ML-r²SCAN predicts that La$_{2}$Zn$_{6}$Sb$_{3}$ (P$\bar{6}$2m) has an interband ε2 (0.75 eV) of 15.2. ML-r²SCAN gives CaMg$_{2}$Nb$_{2}$Al$_{2}$ (C2/m) an interband ε2 (0.75 eV) of 37.2.